Estimated by a model fitted to DFT

Compound, Theory, Remark, Work of separation W_sep [J m-2]
RbTmS₂(101̄4) (R3̄m) covered by MoP₂(111) (Cmc2₁), surrogate r2SCAN+rVV10, this method failed a lab check: work of separation, 0.9
NbAs(001) (I4₁md) covered by PtSe₂(0001) (P3̄m1), surrogate r2SCAN+rVV10, -, 2.3
interface between Au(001) and VC(110), surrogate r2SCAN+rVV10, "this method has passed no lab check, and failed one on pairs that react", 2.8
HgCdTe₂(001) (P4̄m2) [zincblende (100)] covered by TaN(101̄0) (P6̄m2), surrogate r2SCAN+rVV10, this method failed a lab check: work of separation, 0.4